Output of a DFT surrogate for known or invented materials (not first-principles results)

Task: estimate the ML-r2SCAN+rVV10 result for triclinic C12H12BIN2O3 (P-1).
Answer: formation energy -0.28 eV per atom

Q: What does ML-r2SCAN with HSE06 band edges give for a copper atom occupying a magnesium lattice site (Cu_Mg) in tetragonal Mg3BN3 (P4/mmm) (under the most favorable growth conditions for the defect) (remark: further charges may be stable)?
A: The formation energy with Fermi level in mid gap is 1.28 eV.

Task: estimate the ML-HSE06 + SOC result for the junction between AlP0.5625As0.4375 and Ga0.625Al0.375P grown on GaP(001) (remark: this method failed a lab check).
Answer: hole barrier from the first layer into the second -0.01 eV

Task: estimate the ML-r2SCAN+rVV10 result for a film of Mo(110) on V-terminated 211 MAX-structured V2AlC(0001) (remark: this method failed a lab check).
Answer: work of separation 5.66 J/m²

Q: What does ML-r2SCAN+rVV10 give for a-As–Sb–Te–S (6 at.% As, 68 at.% Sb, 20 at.% Te and 6 at.% S) (remark: a learned potential made the glass)?
A: The formation energy is 0.06 eV/atom.

Q: What does ML-hybrid DFT (HSE06) give for amorphous Y51Ge29Sc20 oxide (remark: a learned potential made the glass)?
A: The estimated gap with tail states is 4.99 eV.

Q: What does ML-HSE06+D3 give for triclinic HoAu3(PO2)4(PO3)16 (P-1) (remark: 4f levels left out)?
A: The estimated band gap is 3.17 eV.

Task: estimate the ML-r2SCAN+rVV10 with HSE06 band edges result for the NbGa3(112)/Si2CN4(100) contact (remark: this method failed a lab check).
Answer: electron barrier 3.27 eV

Q: What does ML-r2SCAN+rVV10 with HSE06 band edges give for the Pd5B2(11-1)/cubic HfO2(111) contact (remark: this method failed a lab check)?
A: The electron barrier is 1.87 eV.

Task: estimate the ML-DFT (r2SCAN) result for hexagonal SrGdNi4Sn2 (P-6m2).
Answer: formation energy -0.40 eV per atom

Task: estimate the ML-DFT (r2SCAN) result for amorphous In67Zn25W8 oxide (remark: a learned potential made the glass).
Answer: static dielectric constant 16.8

Q: What does ML-DFT (r2SCAN) give for V3MoNi (R3m)?
A: The bulk modulus is 217 GPa.

Task: estimate the ML-r2SCAN+rVV10 result for rhombohedral Sr7GdY8Se16 (R-3m).
Answer: bulk modulus 65 GPa

Task: estimate the ML-DFT (r2SCAN) result for the TaIr3/AlGaAs2(110) interface.
Answer: interface energy 1.20 J/m²

Q: What does ML-DFT (r2SCAN) give for the (001) surface of V11MoSi24 (C2)?
A: The surface energy is 2.17 J/m².

Task: estimate the ML-DFT (r2SCAN) result for amorphous Cu61Hf30Sc9 oxide (remark: a learned potential made the glass).
Answer: static dielectric constant 16.8

Task: estimate the ML-hybrid DFT (HSE06) result for a (100)-oriented orthorhombic Sr2AuO3 surface (Cmcm) (from the bulk band edges).
Answer: ionization potential 3.85 eV

Task: estimate the ML-DFT (r2SCAN) result for the (10-11) surface of HoCo4Ni (P-6m2).
Answer: surface energy 2.15 J/m²

Task: estimate the ML-DFT (r2SCAN) result for triclinic Ac6Tb3W2Br3O18 (P-1).
Answer: static dielectric constant 23.0

Q: What does ML-DFT (r2SCAN) give for rhombohedral BaCa2(PO4)2 (R-3)?
A: The mean electron effective mass is 1.62 electron masses.

Task: estimate the ML-optB86b-vdW result for trigonal ScGeTe3 (P-31m).
Answer: formation energy -0.64 eV per atom

Task: estimate the ML-DFT (r2SCAN) result for monoclinic Pd5PtBi2 (C2/m).
Answer: shear modulus 26.2 GPa

Q: What does ML-DFT (r2SCAN) give for the Hf2Pd/Ge(111) interface?
A: The interface energy is 0.18 J/m².

Task: estimate the ML-r2SCAN+rVV10 result for a-Ge–Si–Te–Se (6 at.% Ge, 5 at.% Si, 75 at.% Te and 14 at.% Se) (remark: a learned potential made the glass).
Answer: Young's modulus 17.9 GPa

Q: What does ML-DFT (r2SCAN) give for a (110)-oriented monoclinic Sc4FeAg surface (C2/c)?
A: The surface energy is 1.24 J/m².

Q: What does ML-HSE06 + SOC give for GaSb/In0.0625Al0.9375As on GaSb(001) (remark: this method failed a lab check)?
A: The electron barrier from the first layer into the second is -0.13 eV.

Task: estimate the ML-r2SCAN+rVV10 result for monoclinic CaSr2Ga2As4 (C2/m).
Answer: hole mass 0.46 m_e

Q: What does ML-r2SCAN+rVV10 with HSE06 band edges give for Cu(110)/1L-MoSe2 (remark: this method failed a lab check)?
A: The electron barrier is 0.59 eV.

Task: estimate the ML-r2SCAN with hybrid band edges result for amorphous Nb0.7Zr0.3O2.35 on InSb (remark: a learned potential made the glass; this method failed a lab check).
Answer: electron barrier 1.92 eV

Task: estimate the ML-DFT (r2SCAN) result for monoclinic Sr2BPaO6 (P21/c).
Answer: estimated band gap 3.43 eV

Task: estimate the ML-hybrid DFT (HSE06) result for monoclinic C20H12F4N2 (P21/c).
Answer: estimated band gap 3.31 eV

Task: estimate the ML-HSE06 + SOC result for the junction between Ge0.78125Si0.21875 and Ge0.125Si0.875 grown on GaAs0.5P0.5(110) (remark: this method failed a lab check).
Answer: electron barrier from the first layer into the second -0.27 eV